Estimated by a model fitted to DFT

beta-N4Si3 (P63/m, No. 176), sodium substituting for silicon neighboring zirconium substituting for silicon (Na_{Si}–Zr_{Si})
functional: ML-predicted HSE06 hybrid DFT
pairing energy (E_F at the CBM, energy released on pairing): -1.6 eV

anatase O2Ti (I41/amd, No. 141), diffusion of interstitial tin, 2+ charge state
functional: ML-estimated HSE06 hybrid DFT
migration barrier: 1.19 eV

gallium nitride GaN, niobium substituting for gallium neighboring a hydrogen interstitial defect (Nb_{Ga}–H_{i})
functional: ML-estimated HSE06 hybrid DFT
pairing energy (neutral defects, energy released on pairing): 1.69 eV

Si, iron interstitial defect neighboring a nitrogen interstitial defect (Fe_{i}–N_{i})
functional: ML-predicted HSE06 hybrid DFT
remark: shallow levels aren't counted
trap level E_t − E_v (1+/0): 0.55 eV

monoclinic HfO2, vacancy on the hafnium sublattice neighboring a potassium interstitial defect (V_{Hf}–K_{i})
functional: ML-estimated HSE06 hybrid DFT
remark: shallow levels aren't counted
trap level E_t − E_v (1+/0): 1.55 eV

rutile SnO2 (P42/mnm), Ga on Sn's site next to interstitial Mn
functional: estimated HSE06 hybrid DFT
pairing energy ((Ga_{Sn}-Mn_{i})[2+] formed from Ga_{Sn}[1-] + Mn_{i}[3+], energy released on pairing): 2.11 eV

zinc oxide ZnO, lanthanum substituting for zinc neighboring a vacancy on the zinc sublattice (La_{Zn}–V_{Zn})
functional: ML-HSE06 hybrid DFT
pairing energy ((La_{Zn}-V_{Zn})[1+] formed from La_{Zn}[1+] + V_{Zn}[0], energy released on pairing): 0.87 eV

rhombohedral FOY (R-3m, No. 166), diffusion of interstitial tungsten, 2+ charge state
functional: ML-predicted r2SCAN meta-GGA
migration barrier: 1.69 eV

BAs (F-43m), H migration by the interstitial mechanism, zinc-blende, charge +1
functional: ML-HSE06 hybrid DFT
migration barrier: 0.61 eV

β-Ga2O3 (C2/m), K on Ga's site next to interstitial C
functional: ML-predicted HSE06 hybrid DFT
pairing energy ((K_{Ga}-C_{i})[2+] formed from K_{Ga}[0] + C_{i}[2+], energy released on pairing): 1.04 eV

monoclinic ordered Hf0.5Zr0.5O2 (Pc, No. 7), antimony substituting for hafnium neighboring titanium substituting for zirconium (Sb_{Hf}–Ti_{Zr}), ordered arrangement of the alloy atoms
functional: estimated HSE06 hybrid DFT
pairing energy ((Sb_{Hf}-Ti_{Zr})[2-] formed from Sb_{Hf}[1-] + Ti_{Zr}[1-], energy released on pairing): 0.06 eV

alpha-quartz O2Si, carbon substituting for silicon neighboring lithium substituting for silicon (C_{Si}–Li_{Si})
functional: ML-estimated HSE06 hybrid DFT
remark: shallow levels aren't counted
acceptor ionization energy (0/1-): 2.37 eV

gallium phosphide GaP, selenium substituting for phosphorus neighboring silicon substituting for gallium (Se_{P}–Si_{Ga})
functional: ML-HSE06 hybrid DFT
remark: shallow levels aren't counted
trap level E_t − E_v (2+/0): 2.01 eV

ZrSiO4 (I41/amd), C on Zr's site next to Mg on Si's site
functional: ML-HSE06 hybrid DFT
pairing energy ((C_{Zr}-Mg_{Si})[3+] formed from C_{Zr}[2+] + Mg_{Si}[1+], energy released on pairing): 1.56 eV

tetragonal O2Zr (P42/nmc, No. 137), migration of the Mn_{Zr}–V_{Zr} pair, 3- charge state
functional: ML-r2SCAN meta-GGA
migration barrier: 3.09 eV

diamond-cubic Ge (Fd-3m), Mn on Ge's site next to Zr on Ge's site
functional: ML-predicted HSE06 hybrid DFT
remark: shallow levels aren't counted
acceptor ionization energy (0/1-): 0.58 eV